Estimates, from a fitted model

# ML-estimated volume per atom [Å³/atom]; ML-estimated compression modulus [gigapascals]
rhombohedral Na<sub>4</sub>Ge<sub>2</sub>Au<sub>7</sub> [R-3m] | 20.4, 58
orthorhombic SrSi<sub>2</sub>PbO<sub>6</sub> [Cmcm] | 14.13, 77
Na2TcBr6 | 29.6, 15.9
NbFe<sub>0.6</sub>Pt<sub>2.4</sub> | 14.96, 253
NaCe<sub>2</sub>IrO<sub>6</sub> | 12.81, 130
Zn4Si4SnB2H2O18 [P-1] | 10.65, 97
Cs<sub>3</sub>Ce<sub>4</sub>NiF<sub>20</sub> | 17.77, 23.6
Li<sub>4</sub>GeSi<sub>5</sub>NCl<sub>2</sub> | 17.56, 49.9
KAs<sub>2</sub>H<sub>4</sub>PtO<sub>9</sub> | 12.15, 35.2
KVAg<sub>2</sub>Te<sub>4</sub> | 31.4, 17.1
W<sub>3</sub>N<sub>2</sub>F<sub>10</sub> | 14.43, 28.5
Rb<sub>0.2</sub>K<sub>0.8</sub>F | 19.85, 31.1
Gd<sub>2</sub>AlSi<sub>2</sub> | 20.8, 83
Na<sub>2</sub>SnH<sub>2</sub>Cl<sub>4</sub>O | 20.2, 16.9
rhombohedral NdZnNO [R-3m] | 14.08, 141
Au<sub>6</sub>Ni<sub>16</sub>Ga<sub>7</sub> | 12.81, 176
Sr8Eu3Bi6B3P3 | 30.3, 35.2
KSi<sub>2</sub>H<sub>7</sub>O<sub>8</sub> | 10.20, 30.8
AlO6Sr2Ti | 11.35, 166
hexagonal Ca<sub>10</sub>Si<sub>3</sub>Rh<sub>7</sub> [P6<sub>3</sub>/mcm] | 22.6, 64
BaTeB<sub>7</sub>H<sub>5</sub>Cu<sub>5</sub> | 11.81, 58
BaAs<sub>2</sub>Rb<sub>6</sub>O<sub>9</sub> | 19.84, 38.1
In<sub>9</sub>H<sub>4</sub>O<sub>2</sub>SeTe | 20.1, 39.7
Lu<sub>4</sub>In<sub>2</sub>Ni<sub>3</sub>S<sub>12</sub> | 20.4, 65